ML-r2SCAN+rVV10 with HSE06 band edges predicts that Fm3̄m SrSe(100) on a P4₂/mnm MnF₂(100) substrate has a ΔE_v (SrSe relative to MnF₂) of 1.62 eV.

ML-r2SCAN+rVV10 with HSE06 band edges predicts that Pnma Ca₂Ge(100) on an I4/mmm Bi₂O₂Se(101) substrate, lattice match 2 has a ΔE_v (Ca₂Ge relative to Bi₂O₂Se) of 1.74 eV.

ML-r2SCAN+rVV10 with HSE06 band edges predicts that P42/mnm SnO2(100) on Pca21 CoAsS(010) has a ΔE_v (SnO₂ relative to CoAsS) of -2.23 eV.

ML-r2SCAN+rVV10 with HSE06 band edges predicts that P4₂/nmc HfO₂(101) on a Fm3̄m Li₂Te(111) substrate has a ΔE_v (HfO₂ relative to Li₂Te) of -3.22 eV.

ML-r2SCAN+rVV10 with HSE06 band edges predicts that Fm-3m SnTe(100) on I41/a BaAu2O4(100) has a ΔE_v (SnTe relative to BaAu₂O₄) of 2.20 eV.

ML-r2SCAN+rVV10 with HSE06 band edges predicts that Pnma YCrO3(100) on Cmcm NaAlF4(010) has a ΔE_v (YCrO₃ relative to NaAlF₄) of 4.36 eV.

ML-r2SCAN+rVV10 with HSE06 band edges gives Fd-3m MgAl2O4(110) on P63/mmc MgMoN2(10-10) a ΔE_v (MgAl₂O₄ relative to MgMoN₂) of -5.02 eV.

ML-r2SCAN+rVV10 with HSE06 band edges gives I4/mmm Ba₂ZrO₄(001) on an I4̄2d CuGaTe₂(110) substrate a ΔE_v (Ba₂ZrO₄ relative to CuGaTe₂) of -2.01 eV.

ML-r2SCAN+rVV10 with HSE06 band edges gives F-43m BP(110) on Fm-3m PbSe(100) a ΔE_v (BP relative to PbSe) of -0.51 eV.

ML-r2SCAN+rVV10 with HSE06 band edges gives Pmc2₁ ScAlN₂(100) [wurtzite (11-20)] on a R3̄m Sr₃V₂O₈(011̄2) substrate a ΔE_v (ScAlN₂ relative to Sr₃V₂O₈) of 2.69 eV.

ML-r2SCAN+rVV10 with HSE06 band edges gives F4̄3m ZnTe(110) on an I4̄2d CuGaSe₂(110) substrate a ΔE_v (ZnTe relative to CuGaSe₂) of 0.01 eV.

ML-r2SCAN+rVV10 with HSE06 band edges gives I4̄2d SiO₂(110) on a P4/nmm PrSF(001) substrate (remark: 4f levels left out) a ΔE_v (SiO₂ relative to PrSF) of -2.41 eV.

ML-r2SCAN+rVV10 with HSE06 band edges predicts that Fm3̄m LiF(100) on a P3̄m1 HfS₂(0001) substrate has a ΔE_v (LiF relative to HfS₂) of -2.63 eV.

ML-r2SCAN+rVV10 with HSE06 band edges predicts that P4/nmm BiOI(001) on a Pnma GeS(001) substrate has a ΔE_v (BiOI relative to GeS) of -1.85 eV.

ML-r2SCAN+rVV10 with HSE06 band edges gives P3̄m1 La₂O₃(0001) on a P2₁2₁2₁ BaGeO₃(001) substrate a ΔE_v (La₂O₃ relative to BaGeO₃) of 1.22 eV.

ML-r2SCAN+rVV10 with HSE06 band edges gives Fm-3m MgS(100) on Ia-3 Gd2O3(110) (remark: 4f levels left out) a ΔE_v (MgS relative to Gd₂O₃) of 1.57 eV.

ML-r2SCAN+rVV10 with HSE06 band edges predicts that I4₁/amd ThSiO₄(100) on a Pnma NaMgF₃(001) substrate has a ΔE_v (ThSiO₄ relative to NaMgF₃) of 2.39 eV.

ML-r2SCAN+rVV10 with HSE06 band edges predicts that I4/mmm Ba₂ZrS₄(110) on a R3̄m TlBiTe₂(101̄4) substrate has a ΔE_v (Ba₂ZrS₄ relative to TlBiTe₂) of -1.29 eV.

ML-r2SCAN+rVV10 with HSE06 band edges gives Pnnm RuSb2(010) on P42/mnm SnO2(101), fit 3 a ΔE_v (RuSb₂ relative to SnO₂) of 2.35 eV.

ML-r2SCAN+rVV10 with HSE06 band edges gives P2/c ZnWO4(010) on P42/mcm AgTaF6(001) a ΔE_v (ZnWO₄ relative to AgTaF₆) of 0.19 eV.

ML-r2SCAN+rVV10 with HSE06 band edges predicts that Cmcm NaAlF₄(010) on a P4/mbm RbAlF₄(001) substrate has a ΔE_v (NaAlF₄ relative to RbAlF₄) of -1.43 eV.

ML-r2SCAN+rVV10 with HSE06 band edges gives P-4m2 AlInP2(100) [zincblende (110)] on I-42d CuGaTe2(110) a ΔE_v (AlInP₂ relative to CuGaTe₂) of -0.73 eV.

ML-r2SCAN+rVV10 with HSE06 band edges gives Fm3̄m PbSe(110) on a P2/c ZnWO₄(110) substrate a ΔE_v (PbSe relative to ZnWO₄) of 3.53 eV.

ML-r2SCAN+rVV10 with HSE06 band edges gives P-3m1 PtS2(0001) on P3121 Te(10-10) a ΔE_v (PtS₂ relative to Te) of -0.89 eV.

ML-r2SCAN+rVV10 with HSE06 band edges gives Cmc2₁ Zn₂PN₃(100) on a Pm3̄m HgCl(110) substrate a ΔE_v (Zn₂PN₃ relative to HgCl) of 0.61 eV.

ML-r2SCAN+rVV10 with HSE06 band edges predicts that R3̄ La₄Ti₃O₁₂(101̄4) on a Cmcm BaPdS₂(110) substrate has a ΔE_v (La₄Ti₃O₁₂ relative to BaPdS₂) of -2.02 eV.

ML-r2SCAN+rVV10 with HSE06 band edges gives P6₃/mmc InSe(0001) on a R3̄m Ba₂NF(0001) substrate a ΔE_v (InSe relative to Ba₂NF) of -0.91 eV.

ML-r2SCAN+rVV10 with HSE06 band edges predicts that C2/c LuNbO4(010) on Pna21 ZnSiN2(010) has a ΔE_v (LuNbO₄ relative to ZnSiN₂) of -1.44 eV.

ML-r2SCAN+rVV10 with HSE06 band edges predicts that C2/m SrBi2O4(100) on P41212 SiO2(001) has a ΔE_v (SrBi₂O₄ relative to SiO₂) of 2.38 eV.

ML-r2SCAN+rVV10 with HSE06 band edges gives P2₁/c La₂Si₂O₇(011) on a Pca2₁ Bi₂MoO₆(120) substrate a ΔE_v (La₂Si₂O₇ relative to Bi₂MoO₆) of -0.21 eV.

ML-r2SCAN+rVV10 with HSE06 band edges gives Cmc21 Si2N2O(110) on Fm-3m PbS(100) a ΔE_v (Si₂N₂O relative to PbS) of -2.00 eV.

ML-r2SCAN+rVV10 with HSE06 band edges predicts that Pnma SrTa₂O₆(100) on a P4₂/mmc PtS(110) substrate has a ΔE_v (SrTa₂O₆ relative to PtS) of -3.53 eV.